Machine-learning estimates, not calculations

estimated r2SCAN+rVV10 predicts that I41/amd YPO4(110) on Pnma SrCaGe(100) has a work of separation of 0.66 J/m².
estimated r2SCAN+rVV10 predicts that cubic TmAu(110) with a cubic V₃Ge(110) overlayer has a work of separation of 3.37 J/m².
estimated r2SCAN+rVV10 predicts that orthorhombic Hf₃AlN(010) with an α-W(100) overlayer has a work of separation of 5.18 J/m².
estimated r2SCAN+rVV10 gives tetragonal MoSi₂(101) with a tetragonal CoPt(001) overlayer a work of separation of 4.45 J/m².
estimated r2SCAN+rVV10 gives orthorhombic ThSe₂(100) with a fluorite-type PtIn₂(110) overlayer (remark: this method failed a lab check: work of separation) a work of separation of 0.71 J/m².
estimated r2SCAN+rVV10 gives cubic GaN(110) with a tetragonal VNi₃(001) overlayer (remark: this method failed a lab check: work of separation) a work of separation of 3.29 J/m².
estimated r2SCAN+rVV10 gives tetragonal LaOF(100) with a hexagonal MoN(10-10) overlayer (remark: this method failed a lab check: work of separation) a work of separation of 1.14 J/m².
estimated r2SCAN+rVV10 gives half-Heusler LiAlSi(100) with a hexagonal InGaO₃(11-20) overlayer a work of separation of 2.9 J/m².
estimated r2SCAN+rVV10 gives tetragonal ZrO₂(100) with a cubic BaTe(100) overlayer a work of separation of 0.55 J/m².
estimated r2SCAN+rVV10 predicts that tetragonal AgInSe₂(110) with an α2-Ti₃Al(10-10) overlayer (remark: this method failed a lab check: work of separation) has a work of separation of 2.49 J/m².
estimated r2SCAN+rVV10 predicts that I4/mcm Mo5Ge3(110) on Pm-3m TmAu(110) has a work of separation of 2.92 J/m².
estimated r2SCAN+rVV10 predicts that P63/mmc Zr2InN(10-10) on R-3m KHoS2(10-14) (remark: this method failed a lab check: work of separation) has a work of separation of 0.72 J/m².